Within ML-DFT-r2SCAN, PdMo2Au2 in Pmmn is found to have a magnitude of the spin polarisation of the Fermi-level density of states of 1 %.
UGeSe₄ in P4̄2c (300 K) was studied in ML-r2SCAN+rVV10, where its heat capacity at constant volume (C_v) equals 1.5 MJ/(m³ K).